Properties predicted by machine learning for real and hypothetical materials (not simulated directly):

ML-r2SCAN+rVV10 run on Tl5At6Br9O10 [Pmmn] finished: effective hole mass = 1.50 m_e